Surrogate-model predictions

When Pbam Y4C5(100) on Pnma PtSi(100) is calculated with ML-predicted r2SCAN+rVV10, the work of separation (WoS) is 2.53 J/m².
When a film of trigonal SiTe2(0001) on hexagonal Zr5Si3(10-10) is calculated with ML-predicted r2SCAN+rVV10, the work of separation (WoS) is 2.7 J/m².
We ran ML-predicted r2SCAN+rVV10 on a film of orthorhombic YAlO3(100) on orthorhombic antiperovskite Ba3GeO(010) and found that its work of separation (WoS) is 1.34 J/m².
We ran ML-predicted r2SCAN+rVV10 on Cmcm DyCl3(010) on F-43m InAs(111)A and found that its work of separation (WoS) is 0.41 J/m².
We ran ML-predicted r2SCAN+rVV10 on a film of tetragonal Mo5Si3(110) on cubic MgPd(100) and found that its work of separation (WoS) is 3.77 J/m².
When a film of cubic BaS(100) on orthorhombic Te2SO7(010) is calculated with ML-predicted r2SCAN+rVV10, the work of separation (WoS) is 0.21 J/m².
We ran ML-predicted r2SCAN+rVV10 on a film of cubic LaMg(100) on hexagonal TaS2(0001) and found that its work of separation (WoS) is 2.62 J/m².
We ran ML-predicted r2SCAN+rVV10 on Im-3m V(110) on I-4m2 KGa3(112) (remark: this method failed a lab check: work of separation) and found that its work of separation (WoS) is 2.68 J/m².
We ran ML-predicted r2SCAN+rVV10 on a film of cubic Ge(110) on cubic CaO(100) and found that its work of separation (WoS) is 0.6 J/m².
When Y(0001) on Pd2Si(10−11) (Fe2P structure) is calculated with ML-predicted r2SCAN+rVV10 (remark: this method has passed no lab check, and failed one on pairs that react), the interfacial cleavage energy is 3.31 J/m².
When a film of zircon-type YVO4(100) on post-perovskite CaPtO3(010) is calculated with ML-predicted r2SCAN+rVV10, the work of separation (WoS) is 1.12 J/m².
We ran ML-predicted r2SCAN+rVV10 on a film of α-CdP2(010) on tetragonal KAlF4(001) and found that its work of separation (WoS) is 0.48 J/m².
We ran ML-predicted r2SCAN+rVV10 on a film of hexagonal NdGa2(0001) on C49 ZrSi2(010) and found that its work of separation (WoS) is 3.25 J/m².
We ran ML-predicted r2SCAN+rVV10 on a film of TiSi2(010) [Cmcm] on monoclinic In2Ge2O7(010) (remark: this method failed a lab check: work of separation) and found that its work of separation (WoS) is 2.51 J/m².
When Fd-3m Bi2Ir2O7(100) on P4/mbm YB4(001) is calculated with ML-predicted r2SCAN+rVV10, the work of separation (WoS) is 3.83 J/m².
We ran ML-predicted r2SCAN+rVV10 on F-43m LiAlSi(110) on C2/m MgMoO4(110) and found that its work of separation (WoS) is 0.5 J/m².